1. Fe2Ni3Pt [C2/m], (20-3) surface: ML-DFT (r2SCAN) vacuum work function 4.82 eV
2. interface of Al0.0625Ga0.9375As0.5625Sb0.4375 with GaSb (substrate: InP(001)): ML-HSE06 + SOC (remark: this method failed a lab check) Ec(second layer) - Ec(first layer) 0.40 eV
3. amorphous ZrO2/CaMo interface: ML-DFT (r2SCAN) (remark: a learned potential made the glass) unrelaxed interfacial separation energy per unit area 3.13 J m-2
4. hexagonal Nb3Se4(10-10) covered by rhombohedral NiS(11-20): ML-r²SCAN+rVV10 (remark: this method failed a lab check) interfacial work of separation 1.44 J m-2
5. K4NiSb2Au2Se12 [R3m]: ML-r²SCAN+rVV10 r2SCAN-BTE orientationally averaged lattice thermal conductivity at room temperature in the isotopically pure limit 0.42 W/(m·K)
6. interface of Si1−xGex (x = 0.875) with Al0.4375Ga0.5625As0.375P0.625 (substrate: Ge(001)): ML-HSE06 + SOC (remark: this method failed a lab check) Ec(second layer) - Ec(first layer) -0.05 eV
7. InAlAs2(001)–AgZn interface: ML-r²SCAN with HSE06 band edges (remark: this method failed a lab check) n-type barrier height 0.68 eV
8. amorphous Si46Sr39Ta15 oxide: ML-DFT (r2SCAN) (remark: a learned potential made the glass) DC dielectric constant 9.5
9. a-Al2O3–Y2O3–TiO2 (71.8 mol% Al2O3, 10 mol% Y2O3, 18.2 mol% TiO2): ML-r²SCAN with HSE06's shift (remark: a learned potential made the glass; this method failed a lab check) predicted optical band gap (Tauc) 4.44 eV
10. amorphous Si81Sr19 oxide: ML-DFT (r2SCAN) (remark: a learned potential made the glass) predicted band gap Eg including band-tail states 4.35 eV
11. orthorhombic P(010) covered by tetragonal CuAu(110): ML-r²SCAN+rVV10 (remark: this method failed a lab check) interfacial work of separation 1.18 J m-2
12. VMg2Cl8 [C2/m, #12]: ML-r²SCAN+U+rVV10 E_form -1.67 eV atom⁻¹